Machine-learning estimates, not calculations

{"compound": "monoclinic hafnia", "space_group": "P2_1/c, No. 14", "system": "N_i–Ba_Hf center", "method": "estimated HSE06", "remark": "shallow levels aren't counted", "transition level (3+/+) above E_v [eV]": 0.85}